Estimates for ideal, clean interfaces

## P4/nmm SrTiN2(001) on Ibam SiS2(110)
surrogate r2SCAN+rVV10 results
interface separation energy: 0.3 J/m2

## orthorhombic PdSi(011)/tetragonal CoPt(100) junction
surrogate r2SCAN+rVV10 results
interface separation energy: 3.5 J/m2

## tetragonal WSi₂(101)/hexagonal LiPd(101̄1) junction
surrogate r2SCAN+rVV10 results
interface separation energy: 2.9 J/m2

## hexagonal SrAg₅(101̄0)/hexagonal InGaO₃(0001) junction
surrogate r2SCAN+rVV10 results
remark: this method failed a lab check: work of separation
interface separation energy: 2 J/m2

## monoclinic ScTaO₄(010)/orthorhombic BeSiN₂(010) junction
surrogate r2SCAN+rVV10 results
interface separation energy: 2.6 J/m2

## I4/m Hf5Te4(110) on P21/m ZrTe3(001)
surrogate r2SCAN+rVV10 results
interface separation energy: 0.8 J/m2

## orthorhombic PtGe₂(010)/tetragonal CuAu(001) junction
surrogate r2SCAN+rVV10 results
interface separation energy: 2.7 J/m2

## orthorhombic Rh₂O₃(001)/tetragonal CaGeN₂(100) junction
surrogate r2SCAN+rVV10 results
interface separation energy: 3.8 J/m2

## hexagonal Zn(0001)/TiSi₂(010) (Fddd) junction
surrogate r2SCAN+rVV10 results
interface separation energy: 2 J/m2

## hexagonal TaGe₂(101̄1)/tetragonal Ir₃Si(110) junction
surrogate r2SCAN+rVV10 results
interface separation energy: 4.5 J/m2

## tetragonal TaO₂(101)/hexagonal Cd(0001) junction
surrogate r2SCAN+rVV10 results
interface separation energy: 0.8 J/m2

## cubic MgAl₂O₄(110)/orthorhombic LaGaO₃(001) junction
surrogate r2SCAN+rVV10 results
interface separation energy: 2.8 J/m2

## P-3m1 CaCd2As2(0001) on Fm-3m SrO(100)
surrogate r2SCAN+rVV10 results
interface separation energy: 0.8 J/m2

## P63/mmc Zr(10-11) on P4/mmm NbRu(111)
surrogate r2SCAN+rVV10 results
interface separation energy: 4.6 J/m2

## P3121 Te(10-10) on I41/amd HfSiO4(110)
surrogate r2SCAN+rVV10 results
interface separation energy: 0.3 J/m2

## P4/mmm TaRu(110) on Cmcm BaPd(010)
surrogate r2SCAN+rVV10 results
interface separation energy: 2.2 J/m2